PbLa3W4O14 (C2/m, no. 12) | ML-DFT-HSE06 | electronic dipole polarizability 44.4 Å³ per formula unit
K2Na3V3O10 (C2/c, no. 15) | ML-DFT-HSE06 | electronic dipole polarizability 23.5 Å³ per formula unit
Ba2CaV2O8 (R-3m) | ML-DFT-HSE06 | electronic dipole polarizability 21.4 Å³ per formula unit
Au3InO6 (P-1) | ML-DFT-r2SCAN | electronic dipole polarizability 21.1 Å³ per formula unit
LaTi3O6 (Cm, no. 8) | ML-r2SCAN+U and HSE06 | electronic dipole polarizability 18.5 Å³ per formula unit
KAlCr2O8 (C2/m, no. 12) | ML-DFT-r2SCAN | electronic dipole polarizability 17.6 Å³ per formula unit
Ag2H30C33N8O6 (P21) | ML-DFT-HSE06 | electronic dipole polarizability 54.1 Å³ per formula unit
HfIn5CuSnSb2Se5 (P2_1/c, no. 14) | ML-r2SCAN and r2SCAN+rVV10 | electronic dipole polarizability 64.4 Å³ per formula unit
Ba2Sn3Ge3Se8 (Pm, no. 6) | ML-r2SCAN and r2SCAN+rVV10 | electronic dipole polarizability 81 Å³ per formula unit
Cs2PdPt2Se4 (Cm) | ML-DFT-HSE06 | electronic dipole polarizability 40.8 Å³ per formula unit
Ca4SbPO (Pmn2_1, no. 31) | ML-DFT-HSE06 | electronic dipole polarizability 25.9 Å³ per formula unit
Al2P4O13 (P1, no. 1) | ML-DFT-r2SCAN | electronic dipole polarizability 18.2 Å³ per formula unit
Zn2AlAsSe2 (Cmc21) | ML-DFT-HSE06 | electronic dipole polarizability 21.4 Å³ per formula unit
FeSn2(LaO3)2 (C2/m, no. 12) | ML-r2SCAN+U+rVV10 and HSE06 | electronic dipole polarizability 25.6 Å³ per formula unit
ZnMnTeSe (R3m, no. 160) | ML-DFT-HSE06 | electronic dipole polarizability 16.3 Å³ per formula unit
barium tetrafluoroborate (C2/m, no. 12) | ML-DFT-HSE06 | electronic dipole polarizability 8.1 Å³ per formula unit
silver tetrachlorogallate (P-42c, no. 112) | ML-DFT-r2SCAN | electronic dipole polarizability 15.6 Å³ per formula unit
TiTeO5 (C2/c, no. 15) | ML-DFT-r2SCAN | electronic dipole polarizability 10.9 Å³ per formula unit
Cd3GeC3N7 (P-3, no. 147) | ML-DFT-r2SCAN | electronic dipole polarizability 25.7 Å³ per formula unit
Ba2PtO4 (P21/c) | ML-DFT-HSE06 | electronic dipole polarizability 15.6 Å³ per formula unit
K12Ta4TeSe7S8 (P-1, no. 2) | ML-r2SCAN and r2SCAN+rVV10 | electronic dipole polarizability 81 Å³ per formula unit
BaMgAsF (P4/nmm) | ML-DFT-HSE06 | electronic dipole polarizability 12.9 Å³ per formula unit
IrSi3As3 (Cmc2_1, no. 36) | ML-DFT-HSE06 | electronic dipole polarizability 24.9 Å³ per formula unit
SrHf15O31 (P1) | ML-DFT-HSE06 | electronic dipole polarizability 55.5 Å³ per formula unit
HgMg2F6 (P4_2/mnm, no. 136) | ML-DFT-HSE06 | electronic dipole polarizability 7.9 Å³ per formula unit
Mg3AsN (R-3c, no. 167) | ML-DFT-HSE06 | electronic dipole polarizability 12.9 Å³ per formula unit
Au2(SO3)2(SO4) (Cmc2_1, no. 36) | ML-DFT-HSE06 | electronic dipole polarizability 23.5 Å³ per formula unit
Ag2MnMoO6 (P2_1/c, no. 14) | ML-r2SCAN+U and HSE06 | electronic dipole polarizability 18.7 Å³ per formula unit
Cs2HgF6 (P-3) | ML-r2SCAN+U and HSE06 | electronic dipole polarizability 15.0 Å³ per formula unit
Mg2HgSe2S (Cmc2_1, no. 36) | ML-DFT-HSE06 | electronic dipole polarizability 21.2 Å³ per formula unit
CaGeIrO6 (P-31c, no. 163) | ML-DFT-r2SCAN | electronic dipole polarizability 16.3 Å³ per formula unit
RbKPdTeO5 (C2/m, no. 12) | ML-DFT-r2SCAN | electronic dipole polarizability 16.1 Å³ per formula unit